These calculated values have been blurred a little, so none is exact

| crystal | symmetry | system | method | remark | result |
|---|---|---|---|---|---|
| 4H-SiC | - | P on Si's site next to a vacancy of Si | approximate HSE06 | P_Si–v_Si can rearrange into a lower defect | energy of the -2/-3 transition above the valence band top 2.41 eV |
| HfO2 | Pca21 | Si-on-Hf substitution in the first coordination shell of the O monovacancy | approximate HSE06 | - | ε(-3/-4) referenced to the valence band edge 5.48 eV |